Surrogate-model predictions

According to ML-predicted HSE06, an extra Fe atom between lattice sites paired with Se occupying one O site at nearest-neighbour distance in β-Ga2O3 has a binding energy of the +1 complex of 0.04 eV.

At the surrogate HSE06 level, Fe on Mo's site next to Re on Mo's site in bulk 2H-MoS2 shows a neutral complex dissociation energy of -0.08 eV.

At the ML-estimated r2SCAN level, the Lu_Zr-V_Zr pair carrying total charge -5 in ZrO2 (P21/c) (monoclinic) shows a rate-limiting migration barrier of 2.6 eV.

At the ML-HSE06 level, the nearest-neighbour pair of W on the Ce sublattice and O on the Ce sublattice in ceria (CeO2) shows a fixed-charge binding energy for O_Ce(+1) + W_Ce(+2) → O_Ce–W_Ce(+3) of 0.52 eV.

At the ML-predicted r2SCAN level, Lu migration by the interstitial mechanism in AlN (P63mc) (wurtzite, charge +3) shows a long-range migration barrier of 1.61 eV.

According to ML-HSE06, F on O's site next to Mo on Si's site in hafnon (HfSiO4) has a binding energy, neutral complex from neutral partners of 1.7 eV.

At the ML-HSE06 level, the first-neighbour pair formed by interstitial Cl and one H atom in an interstitial position in fluorite CaF2 (remark: shallow levels aren't counted) shows a transition level above valence band (+2/+1) of 1.85 eV.

According to ML-HSE06, silver at a silicon site paired with an extra, interstitial nitrogen atom in sinoite (Si2N2O) has a binding energy (positive if they attract) (Ag_Si(0) + N_i(0) → Ag_Si–N_i(0)) of 2.45 eV.

At the surrogate HSE06 level, Cd on Si's site next to K on Si's site in α-quartz SiO2 (P3221) (remark: shallow levels aren't counted) shows a transition level above valence band (-1/-2) of 3.14 eV.

At the ML-HSE06 level, a V_Al vacancy beside Ge substituting for Al in B3 AlAs shows a binding energy, neutral complex from neutral partners of 1.88 eV.

According to ML-HSE06, yttrium on the zinc site beside silicon replacing a zinc atom in cubic ZnTe has a binding energy evaluated at mid-gap of 0.09 eV.

According to ML-estimated HSE06, one W atom in place of a host Al atom with substitutional Hf on the Al site as its nearest neighbour in alpha-Al2O3 (R-3c) has a binding energy associated with Hf_Al(+1) + W_Al(0) → Hf_Al–W_Al(+1) of 0.56 eV.

At the estimated HSE06 level, one Hf atom in place of a host Si atom with Ba substituting for Si as its nearest neighbour in β-Si3N4 (P63/m) shows a pair binding energy for a Fermi level at the valence band's top of 0.58 eV.

At the ML-estimated r2SCAN level, Zn-site Sc with an adjacent Zn vacancy in the -1 charge state in zinc-blende ZnS shows a hopping barrier for long-range diffusion of 1.55 eV.

At the ML-HSE06 level, the Br-on-O substitution next to the La_Cu substitutional defect in cuprite Cu2O (remark: shallow levels aren't counted) shows a +1/0 ionization level above the VBM of 1.74 eV.

According to ML-estimated HSE06, one Mg atom in place of a host La atom with N occupying one O site as its nearest neighbour in A-La2O3 has a fixed-charge binding energy for Mg_La(-1) + N_O(-1) → Mg_La–N_O(-2) of -0.14 eV.

At the ML-estimated HSE06 level, Ge occupying one In site next to interstitial K in zinc-blende InP (F-43m) shows a binding energy of the pair in charge state 0 of -0.25 eV.

According to surrogate r2SCAN, vacancy-mediated Ti diffusion in NiSi (Pnma) (orthorhombic, on Si's site, paired with a vacancy of Si) has a hopping barrier for long-range diffusion of 1.68 eV.

According to estimated HSE06, a vacant O site as a nearest neighbour of La on the Zn sublattice in wurtzite ZnO has a Fermi-level-dependent binding energy at the conduction band's bottom of 0.29 eV.

According to ML-estimated HSE06, the 1NN complex of one Sr atom in place of a host O atom with substitutional Lu on the Sr site in tetragonal SrTiO3 (remark: shallow levels aren't counted) has a transition level above valence band (+3/+1) of 2.66 eV.

According to ML-HSE06, Ti on Hf's site next to interstitial Cr in baddeleyite-type HfO2 has a binding energy (positive if they attract) (between neutral defects) of 0.95 eV.

At the surrogate HSE06 level, In on Ga's site next to interstitial Fe in wurtzite GaN (remark: shallow levels aren't counted) shows a transition level below conduction band (+1/0) of 0.6 eV.

At the estimated HSE06 level, the Si-on-C substitution adjacent to Lu occupying one C site in 4H-SiC shows a binding energy (positive if they attract) (between neutral defects) of 0.48 eV.

According to ML-HSE06, a complex of Be at a Si site and a Mn atom at an interstitial site in diamond cubic Si has a binding energy for E_F pinned at the conduction band's bottom of 1.19 eV.

At the ML-predicted HSE06 level, a nearest-neighbor pair of an extra, interstitial iron atom and yttrium substituting for magnesium in MgO (Fm-3m) shows a reaction energy gain for Y_Mg(0) + Fe_i(0) + e⁻ → Y_Mg–Fe_i(-1) of 0.72 eV.

At the ML-predicted r2SCAN level, tin migration by the interstitial mechanism in Ge (Fd-3m) (diamond-cubic, charge +1) shows a rate-limiting migration barrier of 1.01 eV.

According to surrogate r2SCAN, Sc_N bound to a nearest-neighbour N vacancy in rock-salt ZrN has a migration energy of 3.76 eV.

According to ML-predicted HSE06, Ag on Zn's site next to Li on In's site in InGaZnO4 (P2/m) (an ordered alloy) has a binding energy evaluated at the conduction band's bottom of -0.57 eV.

According to ML-HSE06, Si at a site normally held by As directly beside Li occupying one Ga site in zinc-blende GaAs (F-43m) has a pair binding energy (Li_Ga(-2) + Si_As(-1) → Li_Ga–Si_As(-3)) of -1.1 eV.

According to surrogate r2SCAN, vanadium migration by the interstitial mechanism in GaP (F-43m) (zinc-blende, charge +1) has a migration barrier of 1.07 eV.

At the ML-r2SCAN level, Nb_Ag–V_Ag pair in Ag (fcc) shows a migration barrier of 0.64 eV.

According to ML-estimated HSE06, Ga on the Ge site next to Pt substituting for Si in SiGe, ordered as zinc blende (the real alloy is random) has a binding energy with the Fermi level at mid-gap of 0.3 eV.